ML-r2SCAN+SOC gives HS₂Zn (Pnma) a valence-band spin splitting of 0.00 meV.

ML-DFT-r2SCAN predicts that Ba₂Ga₆RhRu (Fm3̄m) has an interband contribution to ε2 at 5 eV of 7.67.

ML-r2SCAN+rVV10 shifted to the HSE06 gap gives BaDy₂Te₄ (Pnma) a limiting efficiency of a 0.5-micrometre-thick solar cell based on the direct absorption spectrum of 14.4 %.

ML-DFT-r2SCAN gives Pt2ZrNi (Fm-3m) a stiffness matrix element C11 of 249 GPa.